A fitted model's guesses for possibly hypothetical materials:

ML-r²SCAN with HSE06 band edges run on Ba2SnWO6 (R3), N on O's site (remark: further charges may be stable) finished: acceptor level (0/-1) above E_v = 0.43 eV
ML-HSE06 run on NASICON-type NaHf2(AsO4)3, Si-on-As substitution (remark: further charges may be stable) finished: acceptor level (0/-1) above E_v = 1.06 eV